# Values estimated by a neural network for materials that may not exist (not first-principles results)

Calculations on the (110) Ta6Fe2Ni3Mo9 surface [I4/mmm] with ML-r²SCAN yield a workfunction of 4.6 eV.

Calculations on the (100) TiTa2CO2 surface [Amm2] with ML-r²SCAN yield a workfunction of 4.0 eV.